Learned estimates of DFT results (not simulated directly):

Task: estimate the ML-HSE06+SOC result for the junction between InAs and Zn$_{0.4375}$Cd$_{0.3125}$Mg$_{0.25}$S$_{0.1875}$Se$_{0.8125}$, strained to InP (110) (remark: this method failed a lab check).
Answer: barrier height for holes going from InAs to Zn$_{0.4375}$Cd$_{0.3125}$Mg$_{0.25}$S$_{0.1875}$Se$_{0.8125}$ 1.34 eV

Q: What does ML-HSE06+SOC give for the junction between In$_{0.875}$Al$_{0.125}$As$_{0.1875}$P$_{0.8125}$ and In$_{0.3125}$Ga$_{0.6875}$As$_{0.9375}$Sb$_{0.0625}$, strained to InP (001) (remark: this method failed a lab check)?
A: The barrier height for holes going from In$_{0.875}$Al$_{0.125}$As$_{0.1875}$P$_{0.8125}$ to In$_{0.3125}$Ga$_{0.6875}$As$_{0.9375}$Sb$_{0.0625}$ is -0.52 eV.